* Sr2Ca3Si2N6 (C2/m), (110) surface: ML-r²SCAN ionization potential (IP) 2.4 eV
* Nb4GeC2As(0001) (No. 187): ML-r²SCAN surface energy σ 1.9 J m-2
* copper (No. 225), dilute limit of Al doping: ML-r²SCAN solution energy relative to the elemental solute -0.8 eV
* CoCu16Ni4Rh3 (C2/m): ML-r²SCAN shear modulus 68 GPa
* a-SiZrO4/single-layer WS2 insulator-semiconductor interface: ML-r2SCAN with hybrid band edges (remark: a learned potential made the glass; this method failed a lab check) conduction band offset (SiZrO4 relative to WS2) 1.8 eV
* Cs2NaMoSe4 (No. 70): ML-HSE estimated bandgap 1.0 eV
* MgCu5In7 (Imm2): ML-r²SCAN electron-phonon resistivity at 300 K 14 μΩ cm
* CaYGa2 (P-3m1): ML-r²SCAN estimated bandgap 0.0 eV
* PrGa3(BO3)4(11-1) (No. 15), from the bulk band edges: ML-r²SCAN (remark: 4f levels left out) ionization potential (IP) 7.5 eV
* AlSb(001) covered by Zr3Fe: ML-r²SCAN specific interfacial energy 0.0 J m-2
* sodium erbium fluoride (No. 133): ML-r²SCAN mh 5 m_0
* Ce2ThO5 (Pnma): ML-r²SCAN estimated bandgap 0.5 eV
* Zr2SnAl3(110) (No. 225): ML-r²SCAN workfunction 4.1 eV
* Zn0.9375Cd0.0625Se/AlAs0.9375P0.0625 on GaAs(001): ML-HSE06+SOC (remark: this method failed a lab check) conduction band step from Zn0.9375Cd0.0625Se to AlAs0.9375P0.0625 0.2 eV
* Zr3RhC (No. 63), interstitial C (C_i) diffusion, path: the easiest: ML-r2SCAN on a learned potential's paths migration barrier 1.5 eV
* a-SiO2/a-HfO2 heterostructure with a ternary oxide interlayer of 75 cation% Eu and 25 cation% Y: ML-r²SCAN (remark: a learned potential made the glass; this method failed a lab check; the HfO2 is largely crystalline) threshold voltage shift -0.40 V